# Approximate values from a learned model for known or invented materials

ML-r²SCAN predicts that tetragonal MgAu4Zn3 in P4/mmm has a resistivity times mean free path of 9.4 ×10⁻¹⁶ Ω m².
ML-r²SCAN gives tetragonal SrPd3Te in I4mm a resistivity times mean free path of 18.3 ×10⁻¹⁶ Ω m².
ML-r²SCAN gives monoclinic In4Si2Zn3 in C2/m a resistivity times mean free path of 15.2 ×10⁻¹⁶ Ω m².
ML-r²SCAN predicts that orthorhombic Mg3Sc2Fe3B14 in Cmmm has a resistivity times mean free path of 45.8 ×10⁻¹⁶ Ω m².